Properties predicted by machine learning for possibly hypothetical materials.

We ran ML-HSE06 on trigonal CsK$_2$YNb$_2$O$_8$(01-12) surface (space group P-3m1) (from the bulk band edges) and found that its electron affinity is 0.70 eV.
We ran ML-HSE06 on orthorhombic SrGaI$_3$(001) surface (space group Pbca) (from the bulk band edges) and found that its electron affinity is 2.48 eV.
We ran ML-r²SCAN on the (31-1) surface of Ba2HfSnN4 (space group P2/m) (from the bulk band edges) and found that its electron affinity is 1.89 eV.
When rhombohedral InAlF$_6$(01-12) surface (space group R-3) (from the bulk band edges) is calculated with ML-r²SCAN, the electron affinity is 5.44 eV.